ML-r2SCAN+rVV10 predicts that melt-quenched amorphous HfLaLuOx (Hf:La:Lu = 52:42:6) (remark: a learned potential made the glass) has a Young's modulus of 108 GPa.
ML-r2SCAN+rVV10 gives melt-quenched amorphous TaTiBiOx (Ta:Ti:Bi = 45:42:13) (remark: a learned potential made the glass) a Young's modulus of 94 GPa.
ML-r2SCAN+rVV10 gives melt-quenched amorphous YTeOx (Y:Te = 67:33) (remark: a learned potential made the glass) a Young's modulus of 80 GPa.
ML-r2SCAN+rVV10 gives melt-quenched amorphous GeSiGaOx (Ge:Si:Ga = 58:28:14) (remark: a learned potential made the glass) a Young's modulus of 50.7 GPa.